{"formula": "tetragonal scandium aluminum oxide Sc₃AlO", "sg": "I4mm", "xc": "ML-DFT-r2SCAN", "shear modulus of elasticity [GPa]": 59}
{"formula": "rhombohedral intermetallic LiY₈Au₆", "sg": "R3̄", "xc": "ML-DFT-r2SCAN", "shear modulus of elasticity [GPa]": 21}
{"formula": "tetragonal YSb₄Zn₈", "sg": "I4/mmm", "xc": "ML-DFT-r2SCAN", "shear modulus of elasticity [GPa]": 17}
{"formula": "Ba8Ca3Sn5Se6S10", "sg": "C2", "xc": "ML-r²SCAN+rVV10", "shear modulus of elasticity [GPa]": 22}